# Surrogate-model predictions

[ML-r2SCAN with HSE06's shift] amorphous Zr35La35Nb30 oxide (remark: a learned potential made the glass; this method failed a lab check): estimated Tauc gap = 4.62 eV
[ML-r2SCAN with HSE06's shift] Y0.9La0.1O1.5 glass (remark: a learned potential made the glass; this method failed a lab check): estimated Tauc gap = 5.17 eV
[ML-r2SCAN with HSE06's shift] In0.52Ta0.48O1.98 glass (remark: a learned potential made the glass; this method failed a lab check): estimated Tauc gap = 4.07 eV
[ML-r2SCAN with HSE06's shift] As0.11Te0.32Se0.57 glass (remark: a learned potential made the glass; this method failed a lab check): estimated Tauc gap = 0.90 eV